Estimated by a model fitted to DFT

Within ML-HSE06, the Ni_C-Ni_i pair in C (Fd-3m) (remark: shallow levels aren't counted) is found to have a ε(+1/0) referenced to the valence band edge of 1.55 eV.
As_Se–V_Se pair [+3] in zinc-blende ZnSe was studied in estimated r2SCAN, where its activation energy for migration equals 1.47 eV.